Surrogate-model predictions

ML-r2SCAN gives mobile interstitial P, q = +1 in 3C-SiC a kinetic barrier to long-range diffusion of 1.99 eV. surrogate HSE06 predicts that the As_N-Si_N complex in w-AlN has a charge-conserving binding energy for As_N(0) + Si_N(-1) → As_N–Si_N(-1) of 0.2 eV. estimated r2SCAN predicts that Zr in interstitial configuration with charge +4 in GaAs (F-43m) (zinc-blende) has a migration enthalpy of 2.06 eV. estimated HSE06 gives S occupying one Si site and a single Cr interstitial on neighbouring sites in silicon (remark: shallow levels aren't counted) a +1/0 charge-state transition energy above the VBM of 0.97 eV. ML-estimated HSE06 predicts that a complex of the Te-on-O substitution and an extra Fe atom between lattice sites at nearest-neighbour separation in polar orthorhombic HfO2 has a binding energy for all-neutral constituents of 0.54 eV. ML-HSE06 gives Sr in place of one Ge atom next to a Sr atom occupying a Ge site in SiGe, ordered as zinc blende (the real alloy is random) a binding energy with pair and constituents neutral of 1.27 eV. ML-r2SCAN gives the W_Y-V_Y pair, q = 0 in bixbyite Y2O3 a migration barrier of 3.4 eV. surrogate HSE06 gives interstitial H and one Li atom in place of a host Ga atom on neighbouring sites in zinc-blende GaP (remark: shallow levels aren't counted) a 0/-1 ionization level above the VBM of 0.15 eV. ML-HSE06 predicts that the Li_Zn substitutional defect directly beside Fe at a site normally held by In in InGaZnO4 (P2/m) (an ordered alloy) (remark: shallow levels aren't counted) has a CBM-referenced depth of ε(0/-1) of 2.15 eV. ML-estimated HSE06 gives one Sn atom in place of a host Al atom immediately neighbouring Re occupying one Al site in θ-Al2O3 a binding energy (positive if they attract) (between neutral defects) of 0.59 eV. ML-predicted HSE06 predicts that Ca substituting for Zr and an extra Be atom between lattice sites on neighbouring sites in monoclinic ZrO2 has a binding energy of the complex formed via Ca_Zr(-2) + Be_i(0) → Ca_Zr–Be_i(-2) of 0.32 eV. ML-predicted HSE06 predicts that Na at an interstitial site and an interstitial H atom side by side in diamond has an association energy for H_i(-1) + Na_i(+1) → H_i–Na_i(0) of 2.14 eV. estimated HSE06 gives a complex of Zn substituting for B and interstitial H at nearest-neighbour separation in hexagonal BN an energy gain upon Zn_B(-1) + H_i(-1) → Zn_B–H_i(-2) of -0.54 eV. surrogate HSE06 gives substitutional P on the O sublattice next to S on the O site in bixbyite In2O3 a charge-conserving binding energy for P_O(+3) + S_O(+2) → P_O–S_O(+5) of -0.07 eV. surrogate HSE06 gives substitutional Ta on the La sublattice beside Sr substituting for La in hexagonal La2O3 a binding energy (positive if they attract) (between neutral defects) of 4.27 eV. ML-estimated HSE06 predicts that the Be_Cd substitutional defect immediately neighbouring a single H interstitial in zinc-blende CdTe has a neutral complex dissociation energy of 0.37 eV. surrogate HSE06 predicts that a complex of P substituting for O and Si at a Sn site in rutile SnO2 has a stabilization energy of the pair in P_O(+3) + Si_Sn(0) → P_O–Si_Sn(+3) of 2.03 eV. surrogate HSE06 predicts that the nearest-neighbour configuration of a vacant O site and one Fe atom in place of a host Si atom in Si2N2O (Cmc21) (remark: shallow levels aren't counted) has a ε(0/-1) referenced to the valence band edge of 2.38 eV. ML-HSE06 gives the Cd_Zr-Fe_Zr complex in HfZrO4 (Pc) (an ordered alloy) a neutral-state association energy of 0.57 eV. ML-HSE06 gives the Ge interstitial, q = 0 in Ga2O3 (β-phase) a migration barrier of 0.52 eV. estimated HSE06 predicts that indium replacing a gallium atom next to selenium on the nitrogen site in wurtzite GaN has a binding energy, neutral complex from neutral partners of -0.19 eV. ML-estimated r2SCAN predicts that mobile interstitial Si with charge +4 in bulk 2H-MoS2 has a migration energy of 1.52 eV. surrogate HSE06 gives the Ca_Ti-Re_Ti pair in rutile TiO2 (P42/mnm) a binding energy (positive if they attract) (Ca_Ti(-2) + Re_Ti(+1) → Ca_Ti–Re_Ti(-1)) of 0.23 eV. ML-predicted HSE06 predicts that a nearest-neighbor pair of Zr in place of one Ce atom and a Ba_Ce substitution in ceria (CeO2) (Fm-3m) has a binding energy, neutral complex from neutral partners of 0.71 eV.